In place of calculations or measurements, all entries below give a machine-learned model's estimate of what the named method would yield. Some random noise has been added.

Note that the ML-r2SCAN meta-GGA relaxed work of adhesion for the interface between silver(111) and Ta-terminated tungsten carbide-structured tantalum nitride (0001) containing a sheet density of 3.8e14 C atoms per cm² (remark: not checked against measurements) is 2.5 J/m2.
Property: interface segregation energy; system: an interstitial C atom located at the germanium(110)/Ni3Ge boundary (remark: an idealized interface); ML-r2SCAN meta-GGA value: -2.1 eV.
For one Sn atom in place of a host Si atom at the junction of Ba0.8La0.2O1.1 and silicon(100) (remark: an idealized interface; a learned potential made the glass), we find the ML-r2SCAN meta-GGA bulk-to-interface segregation energy to be -0.53 eV.
For 1L-WSe2 containing substitutional Te on the Se site and the Mn adatom as nearest neighbours, ML-HSE06 hybrid DFT gives the binding energy (separated minus paired, all defects neutral) as 1.45 eV.
For a system consisting of SrO-terminated strontium titanate (001) coated with silver(111), with 5.5e14 atoms/cm² of C at the boundary (remark: not checked against measurements), the ML-r2SCAN meta-GGA relaxed interfacial work of separation is 0.9 J/m2.
Evaluating the pair binding energy (neutral pair from neutral constituents, > 0 is attractive) for the Ba(Zn)-Se(O) associate in monoclinic InGaZnO₄ (P2/m, monoclinic, alloy with ordered site occupancy) with ML-HSE06 hybrid DFT gives -0.4 eV.
The Eb (neutral pair from neutral constituents, isolated defects minus complex) for the Al_Ga–Co_i complex in monoclinic Ga2O3, according to ML-HSE06 hybrid DFT, is 0.6 eV.
The ML-r2SCAN+rVV10 result for the relaxed separation work of the cadmium(0001)/rhodium silicide (001) boundary decorated with 1.1e15 atoms/cm² of H (remark: this method has passed no lab check, and failed one on pairs that react) is about 0.85 J/m2.
For the chromium–nickel complex (Cr_Mo–Ni_i) in 2H-molybdenum(IV) sulfide, we find the ML-HSE06 hybrid DFT complex binding energy (neutral pair from neutral constituents, positive if bound) to be 1.0 eV.
Result for the cobalt(0001)/ceria(111) interface after the addition of 3.9 O atoms per square nanometre (remark: this method failed a lab check: a work of adhesion's change between two substrates), ML-r2SCAN+rVV10 level, relaxed work of separation: 1.0 J/m2.
ML-r2SCAN meta-GGA puts the dopant segregation energy for a single Na interstitial at the plane of contact between TiIr (relaxed from COD 1523519) and silicon(110) (remark: an idealized interface) at -1.33 eV.
Using ML-r2SCAN+rVV10, we find that the relaxed work of separation for the copper(111)-on-TiSi-terminated pentatitanium trisilicide (0001) interface carrying C at an areal density of 12.5 nm^-2 (remark: this method has passed no lab check, and failed one on pairs that react) is 2.5 J/m2.
The dopant segregation energy (positive if the dopant prefers the semiconductor interior to every interface site) that ML-r2SCAN meta-GGA assigns to an interstitial Na atom at the interface of SiGe(100) with an overlayer of La0.9Ga0.1O1.5 (remark: an idealized interface; a learned potential made the glass) is -3.3 eV.
In ML-HSE06 hybrid DFT, the complex binding energy (> 0 is attractive) for neutral pair from neutral constituents associated with an Ag–Si defect pair (Ag_i–Si_Te) in zinc blende cadmium(II) telluride is 1.5 eV.
The entry for the sodium(110)/baddeleyite-structured zirconia(111) junction incorporating 1.4e15 N atoms per square centimetre (remark: not checked against measurements) records the ML-r2SCAN meta-GGA relaxed work of adhesion as about 0.6 J/m2.
Question: For interstitial Na next to interstitial Nb in alpha-quartz GeO2 (P3121), what is the binding energy (positive if they attract) (between neutral defects) in ML-HSE06 hybrid DFT? Answer: 1.6 eV.
